# A fitted model's guesses for possibly hypothetical materials (not first-principles results)

Sn₈PdS₈ [Fm3̄m, #225]; ML-r2SCAN; shear modulus 27.5 GPa
Be₂GaCo₈Ni₃B₃ [P6/mmm, #191]; ML-r2SCAN; shear modulus 97 GPa
Ba3Ca2Sn6PdRh6 [P4mm]; ML-r²SCAN+rVV10; shear modulus 28.4 GPa
Rb2NiF5 [Pbam]; ML-r²SCAN+U; shear modulus 18.0 GPa
Cu₉Sb₁₂IBr₂N₆ [I4mm, #107]; ML-r2SCAN; shear modulus 22.0 GPa
BiZrO3F [R-3m]; ML-r2SCAN; shear modulus 53 GPa
Sc9Ga2CuO12 [P-6m2]; ML-r2SCAN; shear modulus 65 GPa
Pb₁₂Zr₁₁TcO₃₅Cl [P4mm, #99]; ML-r2SCAN; shear modulus 48.9 GPa
Sr₂Al₃Si [Pmm2, #25]; ML-r2SCAN; shear modulus 40.9 GPa
Sr₆Zr₄Zn₄NiPt [I4₁md, #109]; ML-r2SCAN; shear modulus 21.4 GPa
GdCrIrO6 [P-31c]; ML-r²SCAN+U+rVV10; shear modulus 64 GPa
Cs₂Ca₂Dy₂SiI₈ [P2₁/c, #14]; ML-r²SCAN+D4; shear modulus 9.1 GPa
Ba₃CrHf₂O₉ [C2/m, #12]; ML-r²SCAN+U; shear modulus 112 GPa
Al₅Cd₂Pd₅ [R3m, #160]; ML-r2SCAN; shear modulus 49 GPa
Ca₄MgMn₃Zn₁₂O₂₀ [P1, #1]; ML-r2SCAN; shear modulus 39.2 GPa
Ti2AlAs [R32]; ML-r2SCAN; shear modulus 66 GPa
Eu₂O₂Se [P3̄m1, #164]; ML-r2SCAN; shear modulus 49.1 GPa
Y2MgAs7 [P-4m2]; ML-r2SCAN; shear modulus 26.9 GPa
Ba₂SrCaGa₂O₈ [P4/nmm, #129]; ML-r²SCAN+U; shear modulus 54 GPa
MnTl₂Fe₃F₁₁ [Cm, #8]; ML-r²SCAN+U; shear modulus 23.0 GPa
Zr₂Ga₅Ni₅Pd [Ibam, #72]; ML-r2SCAN; shear modulus 61 GPa
La₆Co₂Se₉O₃ [Pmma, #51]; ML-r²SCAN+rVV10; shear modulus 35.8 GPa
LaCu₂Al [P6₃/mmc, #194]; ML-r2SCAN; shear modulus 29.9 GPa
Sc₃TaTi₃SnPt₄ [C2, #5]; ML-r2SCAN; shear modulus 60 GPa